Machine-learning estimates, not calculations

surrogate r2SCAN+rVV10 predicts that hexagonal WC (11-20) covered by tetragonal V3B2 (201) has an ideal work of separation of 5 J/m^2.

surrogate r2SCAN+rVV10 predicts that P-6m2 MoP(0001) on C2/m Pt3Si(110) has an ideal work of separation of 5 J/m^2.

surrogate r2SCAN+rVV10 predicts that hexagonal Nb3S4 (11-20) covered by hexagonal ZrNi3 (10-10) has an ideal work of separation of 2.2 J/m^2.

surrogate r2SCAN+rVV10 predicts that the Cu (001)–Mo-terminated SrMoO3 (001) interface (remark: this method has passed no lab check, and failed one on pairs that react) has an ideal work of separation of 1.7 J/m^2.

surrogate r2SCAN+rVV10 predicts that orthorhombic RbO (001) covered by tetragonal Sr2Nb5O9 (001) (remark: this method failed a lab check: work of separation) has an ideal work of separation of 0.7 J/m^2.

surrogate r2SCAN+rVV10 gives the Al (001)–PtSi (011) interface (remark: this method has passed no lab check, and failed one on pairs that react) an ideal work of separation of 2.2 J/m^2.

surrogate r2SCAN+rVV10 gives tetragonal CaHI (001) covered by tetragonal WB (001) (remark: this method failed a lab check: work of separation) an ideal work of separation of 0.2 J/m^2.

surrogate r2SCAN+rVV10 gives tetragonal Mn2Au (001) covered by tetragonal WB (001) an ideal work of separation of 3.7 J/m^2.

surrogate r2SCAN+rVV10 predicts that tetragonal Cu2ZnGeSe4 (101) covered by hexagonal Ru (10-10) (remark: this method failed a lab check: work of separation) has an ideal work of separation of 3 J/m^2.

surrogate r2SCAN+rVV10 predicts that orthorhombic Pd3B (001) covered by orthorhombic Pd2B (101) has an ideal work of separation of 2.8 J/m^2.

surrogate r2SCAN+rVV10 gives trigonal TiTe2 (0001) covered by hexagonal Er (10-10) an ideal work of separation of 2 J/m^2.

surrogate r2SCAN+rVV10 gives Pm-3m PrCd(110) on I4/mmm Gd2BiO2(101) an ideal work of separation of 1.6 J/m^2.

surrogate r2SCAN+rVV10 gives orthorhombic Sb2S3 (100) covered by orthorhombic SrH2 (100) an ideal work of separation of 0.4 J/m^2.

surrogate r2SCAN+rVV10 predicts that cubic ScNiBi (110) covered by cubic La2Zr2O7 (110) has an ideal work of separation of 0.8 J/m^2.

surrogate r2SCAN+rVV10 predicts that InSe (0001) [P-6m2] covered by cubic Co2MnSi (111) (remark: this method failed a lab check: work of separation) has an ideal work of separation of 1.5 J/m^2.

surrogate r2SCAN+rVV10 gives Pm-3m FeCo(110) on Cmce CoGe2(111) an ideal work of separation of 3.4 J/m^2.